Surrogate-model predictions

Crystal & Symmetry & Case & Method & Remark & Result \\
\hline
monoclinic ZrO2 & - & substitutional Nb on the Zr sublattice next to a Cu interstitial & ML-predicted HSE06 & shallow levels aren't counted & energy of the +2/+1 transition above the valence band top 3.52 eV \\
4H-SiC & - & nearest-neighbor pair of a Fe atom at an interstitial site and Zn substituting for C & surrogate HSE06 & shallow levels aren't counted & CBM-referenced depth of ε(0/-1) 1.24 eV \\
ferroelectric orthorhombic HfO2 & - & W at a site normally held by Hf as a nearest neighbour of Li at a site normally held by Hf & surrogate HSE06 & shallow levels aren't counted & energy of the -2/-3 transition below the conduction band bottom 1.96 eV \\
wurtzite GaN & - & Y on Ga's site next to a vacancy of N & ML-HSE06 & - & binding energy (positive if they attract) (Fermi level at mid-gap) 0.46 eV \\
zinc-blende GaAs & - & nearest-neighbor pair of selenium on the arsenic site and potassium in place of one gallium atom & surrogate HSE06 & - & binding energy in the neutral charge state 1.8 eV \\
α-Al2O3 & - & N occupying one O site next to the Te-on-O substitution & ML-HSE06 & shallow levels aren't counted & +5/+4 ionization level above the VBM 0.27 eV \\
BeO & P63mc & C migration by the interstitial mechanism, wurtzite, charge +2 & estimated HSE06 & - & hopping barrier for long-range diffusion 1.88 eV \\
silicon & - & Pt_Si-Cr_i pair & ML-estimated HSE06 & shallow levels aren't counted & +1/0 thermodynamic level (from VBM) 0.36 eV \\
B4 ZnO & - & first-neighbour pair formed by a single C atom replacing Zn and Mn at a site normally held by Zn & surrogate HSE06 & - & binding energy evaluated at the conduction band's bottom 0.49 eV \\
α-quartz SiO2 & - & nearest-neighbor pair of a N interstitial and substitutional S on the O sublattice & ML-HSE06 & shallow levels aren't counted & thermodynamic charge transition level (+1/0) from the valence band 3.4 eV \\
hafnon, HfSiO4 & - & Mo at a site normally held by Hf next to the Mo_Hf substitutional defect & ML-estimated HSE06 & shallow levels aren't counted & transition level above valence band (+1/0) 3.23 eV \\
alpha-Ge & - & extra Co atom between lattice sites and Al at a site normally held by Ge side by side & ML-HSE06 & - & pair binding energy (Al_Ge(-1) + Co_i(+1) → Al_Ge–Co_i(0)) 0.5 eV \\